Estimates for ideal, clean interfaces

formula & method & remark & interfacial work of separation [J m-2] \\
\hline
valentinite-structured antimony trioxide (100) with a Pt3Sn(111) overlayer & ML-predicted r2SCAN+rVV10 & this method failed a lab check: a work of adhesion's change between two substrates & 0.7 \\
niobium diantimonide (10-1) (C2/m) on molybdenum dioxide (010) (P21/c) & ML-predicted r2SCAN+rVV10 & - & 0.7 \\
Nb3Se4(11-20) (P63/m) on nickel(100) (Fm-3m) & ML-predicted r2SCAN+rVV10 & - & 2 \\
Ta2Se3(10-1) (P21/m) on cadmium fluoride (111) (Fm-3m) & ML-predicted r2SCAN+rVV10 & this method failed a lab check: work of separation & 0.7 \\
titanium disilicide (021) (Cmcm) on yttrium disilicate (110) (C2/m) & ML-predicted r2SCAN+rVV10 & this method failed a lab check: work of separation & 0.9 \\
dinickel silicide (001) (Pnma) on Ga4GeO8(20-1) (C2/m) & ML-predicted r2SCAN+rVV10 & this method failed a lab check: work of separation & 0.9 \\
NbGa3(101) (I4/mmm) on sodium lutetium sulfide (10-14) (R-3m) & ML-predicted r2SCAN+rVV10 & this method failed a lab check: work of separation & 0.9 \\
Hf5Te4(110) (I4/m) on VNi3(001) (I4/mmm) & ML-predicted r2SCAN+rVV10 & - & 2.5 \\
LaMg(110) (Pm-3m) on Y6WO12(11-20) (R-3) & ML-predicted r2SCAN+rVV10 & this method failed a lab check: work of separation & 1.4 \\
YbIn(110) (Pm-3m) on boron nitride (0001) (P63/mmc) & ML-predicted r2SCAN+rVV10 & this method failed a lab check: work of separation & 0.5 \\
Nb3S4(10-10) (P63/m) on manganese telluride (10-10) (P63/mmc) & ML-predicted r2SCAN+rVV10 & this method failed a lab check: work of separation & 0.9 \\
yttrium dihydride (111) (Fm-3m) on Cu3Sn(021) (Pmmn) & ML-predicted r2SCAN+rVV10 & - & 1.7 \\
Fm-3m Pb(100) on Fdd2 Y3Ge5(011) & ML-predicted r2SCAN+rVV10 & - & 1.1 \\
strontium chloride (111) (Fm-3m) on RbLaSe2(0001) (R-3m) & ML-predicted r2SCAN+rVV10 & - & 0.1 \\
LaZn(110) (Pm-3m) on yttrium orthoaluminate (100) (Pnma) & ML-predicted r2SCAN+rVV10 & this method failed a lab check: work of separation & 1.9 \\
CuAl(11-2) (C2/m) on barium fluoride (110) (Fm-3m) & ML-predicted r2SCAN+rVV10 & this method failed a lab check: work of separation & 0.9 \\